Surrogate-model predictions

zirconium digermanide (010) on aluminum niobate (201̄) was studied in ML-predicted r2SCAN+rVV10 (remark: this method failed a lab check: work of separation), where its work of interfacial separation equals 0.73 J m-2.
Within ML-predicted r2SCAN+rVV10, TiPtSn (110) on tin monosulfide (100) is found to have a work of interfacial separation of 1.37 J m-2.
Pt₂B (0001) on CaMg₂Sb₂ (0001) was studied in ML-predicted r2SCAN+rVV10 (remark: this method failed a lab check: work of separation), where its work of interfacial separation equals 2.21 J m-2.
erbium (0001) on ruthenium diantimonide (010) was studied in ML-predicted r2SCAN+rVV10 (remark: this method failed a lab check: work of separation), where its work of interfacial separation equals 2.83 J m-2.
thallium (101̄0) on AuSn₄ (001) was studied in ML-predicted r2SCAN+rVV10, where its work of interfacial separation equals 1.07 J m-2.
C2/c ZnSiO3(100) on Pm-3m SrMnO3(111) was studied in ML-predicted r2SCAN+rVV10, where its work of interfacial separation equals 1.61 J m-2.
Within ML-predicted r2SCAN+rVV10, lead (111) on Sc₃InN (111) is found to have a work of interfacial separation of 1.88 J m-2.
Within ML-predicted r2SCAN+rVV10, titanium aluminum carbide 312 (0001) on potassium oxide (111) (remark: this method failed a lab check: work of separation) is found to have a work of interfacial separation of 0.54 J m-2.